# A fitted model's guesses for materials that may not exist

| Crystal | Theory | Remark | Density [g/cc] |
|---|---|---|---|
| P-Nb-O glass (cation ratio P:Nb = 73:27) | ML-r2SCAN+rVV10 | a learned potential made the glass | 3.16 |
| amorphous Ta50Hf43Ba7 oxide | ML-r2SCAN+rVV10 | a learned potential made the glass | 8.23 |
| zirconium silicon hafnium aluminum oxide glass (Si/(Zr+Si+Hf+Al) = 0.22, Hf/(Zr+Si+Hf+Al) = 0.18, Al/(Zr+Si+Hf+Al) = 0.06) | ML-r2SCAN+rVV10 | a learned potential made the glass | 5.39 |
| Sb-Ge-Te glass (36 at.% Ge and 13 at.% Te, balance Sb) | ML-r2SCAN+rVV10 | a learned potential made the glass | 5.86 |
| non-crystalline Ti-Zr (43 at.% Zr, balance Ti) | ML-r2SCAN | a learned potential made the glass | 5.54 |
| non-crystalline Mo-Ta-Ti (24 at.% Ta and 21 at.% Ti, balance Mo) | ML-r2SCAN | a learned potential made the glass | 10.48 |
| Te-Hf glass (22 at.% Hf, balance Te) | ML-r2SCAN+rVV10 | a learned potential made the glass | 6.65 |
| non-crystalline Hf3Si | ML-r2SCAN | a learned potential made the glass | 12.30 |
| amorphous C39Ta39Ge22 oxide | ML-r2SCAN+rVV10 | a learned potential made the glass | 5.11 |
| B-La-O glass (cation ratio B:La = 73:27) | ML-r2SCAN+rVV10 | a learned potential made the glass | 3.75 |
| amorphous Si54Zr27Al19 oxide | ML-r2SCAN+rVV10 | a learned potential made the glass | 3.17 |
| amorphous Sb6Te37Se57 | ML-r2SCAN+rVV10 | a learned potential made the glass | 5.07 |
| aluminum silicon tantalum oxide glass (Si/(Al+Si+Ta) = 0.3, Ta/(Al+Si+Ta) = 0.18) | ML-r2SCAN+rVV10 | a learned potential made the glass | 3.88 |
| Si-Ge glass (31 at.% Ge, balance Si) | ML-r2SCAN+rVV10 | a learned potential made the glass | 4.15 |
| zirconium barium titanium oxide glass (Zr0.78Ba0.12Ti0.1O1.88) | ML-r2SCAN+rVV10 | a learned potential made the glass | 5.29 |
| silicon lanthanum calcium oxide glass (La/(Si+La+Ca) = 0.33, Ca/(Si+La+Ca) = 0.29) | ML-r2SCAN+rVV10 | a learned potential made the glass | 4.19 |
| Te-Si-La-Se glass (38 at.% Si, 13 at.% La and 6 at.% Se, balance Te) | ML-r2SCAN+rVV10 | a learned potential made the glass | 4.48 |
| amorphous Y40B53Hf7 | ML-r2SCAN | a learned potential made the glass | 5.21 |
| aluminum hafnium strontium oxide glass (Hf/(Al+Hf+Sr) = 0.22, Sr/(Al+Hf+Sr) = 0.13) | ML-r2SCAN+rVV10 | a learned potential made the glass | 4.93 |
| tellurium lanthanum oxide glass (La/(Te+La) = 0.38) | ML-r2SCAN+rVV10 | a learned potential made the glass | 5.63 |
| non-crystalline Co-Nb-Si-Al (21 at.% Nb, 8 at.% Si and 4 at.% Al, balance Co) | ML-r2SCAN | a learned potential made the glass | 8.35 |
| non-crystalline Fe-B-Ca (14 at.% B and 4 at.% Ca, balance Fe) | ML-r2SCAN | a learned potential made the glass | 6.93 |
| amorphous Si8Te66S26 | ML-r2SCAN+rVV10 | a learned potential made the glass | 4.73 |
| AlHfON glass (34.9 at.% Al, 8.7 at.% Hf, 29.9 at.% O and 26.5 at.% N) | ML-r2SCAN+rVV10 | a learned potential made the glass | 4.87 |
| Se-Ge-Ta-Te glass (30 at.% Ge, 18 at.% Ta and 16 at.% Te, balance Se) | ML-r2SCAN+rVV10 | a learned potential made the glass | 6.21 |
| lead lutetium silicon oxide glass (Lu/(Pb+Lu+Si) = 0.36, Si/(Pb+Lu+Si) = 0.09) | ML-r2SCAN+rVV10 | a learned potential made the glass | 8.26 |
| hafnium silicon aluminum oxide glass (Si/(Hf+Si+Al) = 0.19, Al/(Hf+Si+Al) = 0.15) | ML-r2SCAN+rVV10 | a learned potential made the glass | 7.31 |
| scandium silicon zirconium oxide glass (Si/(Sc+Si+Zr) = 0.26, Zr/(Sc+Si+Zr) = 0.11) | ML-r2SCAN+rVV10 | a learned potential made the glass | 3.64 |
| Ta-doped Nb2O5 glass (21 cation % Ta) | ML-r2SCAN+rVV10 | a learned potential made the glass | 4.75 |
| amorphous Ca79Ba13P8 | ML-r2SCAN | a learned potential made the glass | 2.26 |
| tellurium phosphorus tin oxide glass (P/(Te+P+Sn) = 0.28, Sn/(Te+P+Sn) = 0.17) | ML-r2SCAN+rVV10 | a learned potential made the glass | 4.94 |
| indium gallium magnesium oxide glass (Ga/(In+Ga+Mg) = 0.43, Mg/(In+Ga+Mg) = 0.12) | ML-r2SCAN+rVV10 | a learned potential made the glass | 5.87 |